Machine-learning estimates, not calculations

We ran ML-r²SCAN+rVV10 on FeB(110) (Pnma) on top of Ba3P4(110) (Fdd2) (remark: this method failed a lab check: work of separation) and found that its work of separation per unit area is 1.33 J m-2.
When Fm-3m Rh(110) on C2/c YNbO4(010) is calculated with ML-r²SCAN+rVV10 (remark: this method failed a lab check: work of separation), the work of separation per unit area is 1.09 J m-2.
When R-3m RbDyO2(0001) on I4/mmm Ba2ZrS4(001) is calculated with ML-r²SCAN+rVV10, the work of separation per unit area is 0.29 J m-2.
When Fe3Al2Si4(001) (Cmcm) on top of YSi2(11-20) (P6/mmm) is calculated with ML-r²SCAN+rVV10, the work of separation per unit area is 2.62 J m-2.
We ran ML-r²SCAN+rVV10 on NbGa3(101) (I4/mmm) on top of TbZn(100) (Pm-3m) and found that its work of separation per unit area is 3.24 J m-2.
When TmTl(111) (Pm-3m) on top of Ti5Se4(110) (I4/m) is calculated with ML-r²SCAN+rVV10, the work of separation per unit area is 1.42 J m-2.
We ran ML-r²SCAN+rVV10 on Ca3BiN(100) (Pm-3m) on top of Ga2O3(10-11) (R-3c) and found that its work of separation per unit area is 2.31 J m-2.
We ran ML-r²SCAN+rVV10 on TaB(010) (Cmcm) on top of Au(110) (Fm-3m) and found that its work of separation per unit area is 3.92 J m-2.
We ran ML-r²SCAN+rVV10 on V3Si(110) (Pm-3n) on top of Ti2GaN(10-11) (P63/mmc) and found that its work of separation per unit area is 3.6 J m-2.
When Fm-3m Rh(100) on F-43m TiNiSn(100) is calculated with ML-r²SCAN+rVV10 (remark: this method failed a lab check: work of separation), the work of separation per unit area is 4.52 J m-2.
When Ir(111) (Fm-3m) on top of TaSe3(10-1) (P21/m) is calculated with ML-r²SCAN+rVV10, the work of separation per unit area is 1.01 J m-2.
When LaRh2(100) (Fd-3m) on top of Ru(10-10) (P63/mmc) is calculated with ML-r²SCAN+rVV10, the work of separation per unit area is 3.97 J m-2.
We ran ML-r²SCAN+rVV10 on Fm-3m Ni(100) on C2/c Cu6Sn5(001) and found that its work of separation per unit area is 3.21 J m-2.
When Zr(10-10) (P63/mmc) on top of BaCeO3(010) (Pnma) is calculated with ML-r²SCAN+rVV10 (remark: this method failed a lab check: work of separation), the work of separation per unit area is 2.16 J m-2.
We ran ML-r²SCAN+rVV10 on V3Si(100) (Pm-3n) on top of Pt(110) (Fm-3m) and found that its work of separation per unit area is 5.94 J m-2.
When the interface between Mg(0001) and CaZrO3(001) (orthorhombic perovskite type) is calculated with ML-r²SCAN+rVV10 (remark: this method failed a lab check: a work of adhesion's change between two substrates), the interface separation energy is 0.95 J m-2.
We ran ML-r²SCAN+rVV10 on Pa-3 PdSb2(110) on P6/mmm ScB2(10-11) and found that its work of separation per unit area is 2.23 J m-2.
We ran ML-r²SCAN+rVV10 on R-3m Ti8C5(0001) on P63mc AlN(0001)A (remark: this method failed a lab check: work of separation) and found that its work of separation per unit area is 4.49 J m-2.
We ran ML-r²SCAN+rVV10 on Bi2Ru2O7(111) (Fd-3m) on top of CoSi2(111) (Fm-3m) and found that its work of separation per unit area is 3.12 J m-2.
We ran ML-r²SCAN+rVV10 on TbHg(100) (Pm-3m) on top of Rh(111) (Fm-3m) and found that its work of separation per unit area is 4.21 J m-2.
We ran ML-r²SCAN+rVV10 on TmIn3(110) (Pm-3m) on top of Rh(110) (Fm-3m) and found that its work of separation per unit area is 3.83 J m-2.
We ran ML-r²SCAN+rVV10 on I4/mmm Pt2Si(101) on Fd-3m ZnRh2O4(110) (remark: this method failed a lab check: work of separation) and found that its work of separation per unit area is 2.14 J m-2.
When Er(10-11) (P63/mmc) on top of ZrO2(111) (Fm-3m) is calculated with ML-r²SCAN+rVV10 (remark: this method failed a lab check: work of separation), the work of separation per unit area is 2.23 J m-2.
When Hf2S(0001) (P63/mmc) on top of TiSb2(101) (I4/mcm) is calculated with ML-r²SCAN+rVV10, the work of separation per unit area is 3.06 J m-2.